Estimated by a model fitted to DFT

formula	functional	work per unit area to separate the interface into two free surfaces [J/m2]
P-3m1 CaMg2N2 (0001) covered by P6_3mc CdBr2 (0001) [4H polytype]	estimated r2SCAN+rVV10	0.28
Im-3m Nb(100) on P63/mmc Tc(0001)	estimated r2SCAN+rVV10	4.7